Machine-learning estimates, not calculations

crystal; theory; remark; work of separation [J/m²]
P-3c1 Mg4Nb2O9(0001) on Fm-3m CeO2(111); surrogate r2SCAN+rVV10; -; 0.9
Fm-3m Rb2PtCl6 (111) deposited on P42/mmc PtS (100); surrogate r2SCAN+rVV10; -; 0.7
P63/mmc Co(0001) on P63/mmc Ti3Al(10-10); surrogate r2SCAN+rVV10; -; 4.5
Fd-3m TiW (100) [bcc (100)] deposited on Fm-3m LaMg3 (111); surrogate r2SCAN+rVV10; -; 2.4
Cmce Ga (100) deposited on Pm-3m HfRu (111); surrogate r2SCAN+rVV10; -; 4
Cmce CoGe2(110) on P63/mmc Mg(10-10); surrogate r2SCAN+rVV10; -; 2
Im-3m K (111) deposited on Pmn21 Ag3AsS4 (010); surrogate r2SCAN+rVV10; this method failed a lab check: work of separation; 1.5
Pnnm Pd2B (110) deposited on I4/m Hf5Te4 (110); surrogate r2SCAN+rVV10; -; 1.7
P4/mmm FePd (001) deposited on Pm-3m NdCd (110); surrogate r2SCAN+rVV10; -; 2.9
P6222 NbGe2 (10-11) deposited on Pnma PbBr2 (001); surrogate r2SCAN+rVV10; this method failed a lab check: work of separation; 0.7
I41/amd Sn (101) deposited on I41/a BaWO4 (101); surrogate r2SCAN+rVV10; this method failed a lab check: work of separation; 0.4
Fm-3m Pt(110) on Fd-3m YRh2(100); surrogate r2SCAN+rVV10; -; 5
P63/mmc Dy (10-10) deposited on Cmc21 Gd3GaO6 (110); surrogate r2SCAN+rVV10; this method failed a lab check: work of separation; 2
Ca(001) on V-ended VB2(0001) (aluminium diboride structure); surrogate r2SCAN+rVV10; this method has passed no lab check, and failed one on pairs that react; 1.9
P-6m2 LiPd (0001) deposited on P6222 NbSi2 (0001); surrogate r2SCAN+rVV10; -; 3.7
Pm-3m HfRu (100) deposited on Fm-3m Au (100); surrogate r2SCAN+rVV10; -; 4.2
P4/mmm FePt (001) deposited on R-3m Bi (0001); surrogate r2SCAN+rVV10; -; 2
Cmm2 V2MoO8(010) on R3c Ag3AsSe3(11-20); surrogate r2SCAN+rVV10; -; 0.6
I4/mcm V5Si3 (101) deposited on P63/m Nb3S4 (10-10); surrogate r2SCAN+rVV10; -; 2.6
P-6m2 WC(10-10) on I-42m Cu2HgSiTe4(001); surrogate r2SCAN+rVV10; this method failed a lab check: work of separation; 1.1
P63/mmc Cr2AlC (0001) deposited on R-3m RbHoSe2 (10-14); surrogate r2SCAN+rVV10; this method failed a lab check: work of separation; 1.6
Fm-3m PtIn2 (111) deposited on Fm-3m Ir (111); surrogate r2SCAN+rVV10; -; 3.1
R-3m NaErS2 (10-14) deposited on Aem2 Bi2TeO5 (100); surrogate r2SCAN+rVV10; -; 0.6
I41/amd Mo2N(101) on Pnna BiNbO4(010); surrogate r2SCAN+rVV10; this method failed a lab check: work of separation; 2.4
Fm-3m Pd (100) deposited on I41md TaAs (101); surrogate r2SCAN+rVV10; -; 3.9
P63/mmc AuSn (10-11) deposited on P63mc BeO (11-20); surrogate r2SCAN+rVV10; this method failed a lab check: work of separation; 0.5
Pm-3m LaZn (100) deposited on I41/amd Mo2N (001); surrogate r2SCAN+rVV10; -; 3
Pnma PtGe (011) deposited on P42/mnm TaO2 (110); surrogate r2SCAN+rVV10; -; 1.1
Pm-3m YMg (111) deposited on Pa-3 RuTe2 (111); surrogate r2SCAN+rVV10; this method failed a lab check: work of separation; 3.4
R-3m SmSI (0001) deposited on R-3m BaSiF6 (11-20); surrogate r2SCAN+rVV10; -; 0.2
P63/mmc Tl (0001) deposited on P4/mmm TiAl (101); surrogate r2SCAN+rVV10; -; 1.7
Fm-3m HfN (100) deposited on I4/mmm Ba2HfS4 (001); surrogate r2SCAN+rVV10; this method failed a lab check: work of separation; 1